| crystal | space group | theory | estimated E_gap [eV] |
|---|---|---|---|
| SrSiZnAs₃ | P2₁/m, No. 11 | ML-HSE06 | 0.00 |